About these data: all values are estimated by a machine-learned model of the named method and are neither calculated nor measured. Some random noise has been added.

At the ML-estimated DFT (r2SCAN) level, the segregation energy per dopant atom for the RuZn3 (relaxed from COD 7007706)/Si(100) interface with Sn at a site normally held by Si (remark: an idealized interface) is -0.10 eV.
[ML-estimated DFT (r2SCAN)] The bulk-to-interface segregation energy for VH2 on Si(100) with substitutional C on the Si site at the interface (remark: an idealized interface) is -1.0 eV.
In this work, the relaxed work of separation (impurity left on the energetically preferred surface) for an overlayer of Ru(0001) on YVO4(110) with N at 0.12 monolayer coverage at the buried interface (remark: not checked against measurements) at the ML-estimated DFT (r2SCAN) level is 0.52 J/m^2.
Next is the Be-B pair (BeZr–BZr) in monoclinic ZrO2 (P2_1/c), where ML-estimated hybrid DFT (HSE06) puts the association energy (energy released on pairing) for neutral pair from neutral constituents at about -0.51 eV.
The dopant segregation energy for one Bi atom in place of a host Si atom at an interface site in the Yb/Si(111) stack (remark: an idealized interface), according to ML-estimated DFT (r2SCAN), is -0.9 eV.
ML-estimated DFT (r2SCAN) | the Rh(001)/ThO2(111) stack with H at an areal density of 12.0 nm^-2 between the layers (remark: not checked against measurements) | relaxed interfacial work of separation | about 0.48 J/m^2
Going by ML-estimated DFT (r2SCAN), the solute segregation energy (energy with the dopant at its preferred interface site less that with it in the semiconductor) for Ti5Si3 (Mn5Si3 type) on Ge(100) with one Hf atom in an interstitial position at the interface (remark: an idealized interface) should be about -2.2 eV.
Note that the ML-estimated hybrid DFT (HSE06) E_b (energy released on pairing) for neutral defects for the Bi_O–Bi_O center in ferroelectric orthorhombic HfO₂ is 1.0 eV.
The ML-estimated DFT (r2SCAN) minimum segregation energy (interface minus semiconductor interior, at the most favourable site) for Ti0.8B0.2O1.63N0.18 on SiGe(100) with Sn on a host lattice site at the interface (remark: an idealized interface; a learned potential made the glass) is 0.02 eV.
Q: What is the ML-estimated DFT (r2SCAN) best-site segregation energy for interstitial Nb where Pd meets Si(110) (remark: an idealized interface)? A: -2.80 eV.
ML-estimated r2SCAN+rVV10 | the W(110)/Nb2C(0001) interface with 5.9 atoms of N per square nanometre (remark: this method has passed no lab check, and failed one on pairs that react) | relaxed separation work (lower of the values for leaving the impurity on the film or on the substrate) | 4.5 J/m^2
